Approximate values from a learned model (not calculations):

Calculations on ErInNi6Ir6 in Cmmm with ML-r2SCAN meta-GGA yield an absorptive part of the interband relative permittivity at 2 eV of 27.2.

Calculations on Mg5InCuSi2P12 in P-1 with ML-HSE06 hybrid DFT yield an estimated min. direct gap of 1.65 eV.

With ML-HSE06 hybrid DFT, we obtain for PrHfAsO6 in P312 (remark: 4f levels left out) an estimated Eg^SOC of 4.89 eV.

With ML-r2SCAN meta-GGA, we obtain for Al8ZnB8Pd3 in P3m1 a σ_abs/V for a small spherical nanoparticle in water at λ = 400–700 nm of 13.3 μm²/μm³.

With ML-r2SCAN meta-GGA, we obtain for Ti4NiCo3 in P4/mmm a crystal density of 6.65 g cm⁻³.

Calculations on Nb5Sn2Ge2 in Cmce with ML-r2SCAN meta-GGA yield a lowest plasmon energy of 18.9 eV.

Calculations on MgSiAs2 in I-42d with ML-r²SCAN with spin–orbit coupling yield a valence-band spin splitting of 2.79 meV.

Calculations on Sc3IrO7 in P-1 with ML-r2SCAN meta-GGA yield an energy of cohesion of 6.44 eV atom⁻¹.